ML estimates for materials that may not exist:

ML-r2SCAN+rVV10 predicts that Hf3OS5 (space group Cm) has a bulk modulus K of 45 GPa.
ML-r2SCAN predicts that the tetragonal Mg2Zr (001) surface (space group I4/mmm, no. 139) has a r2SCAN-calculated hydrogen adsorption energy ΔE_H of -0.3 eV.
ML-r2SCAN gives Al0.62Hf0.31Zr0.07O1.69 glass (remark: a learned potential made the glass) a static k value of 13.
ML-r2SCAN+rVV10 predicts that monoclinic AgSnAsSe3 (space group P21/m, no. 11) has an electron effective mass m* of 0.26 m_e.
ML-r2SCAN+rVV10 with HSE06 band edges predicts that PrMg2(100) [Fd-3m]/Cu2CdSiSe4(010) [Pmn21] (remark: this method failed a lab check; 4f levels left out) has a barrier height Φ_Bn of 0.4 eV.
an ML model of a dielectric-dependent hybrid+SOC gives the interface of Sr0.5Ca0.5HfO3 with CaSnO3 grown on SrTiO3(001) (remark: this method failed a lab check) a conduction-band offset (CaSnO3 minus Sr0.5Ca0.5HfO3) of -1.7 eV.
ML-r2SCAN predicts that the orthorhombic Ta6NiRh5 (101) surface (space group Immm, no. 71) has a work function of 4.3 eV.
ML-r2SCAN with HSE06 band edges gives a Si substitutional on B in orthorhombic magnesium heptaboride (space group Imma, no. 74) (remark: further charges may be stable) a (+1/0) CTL above the VBM of 2.1 eV.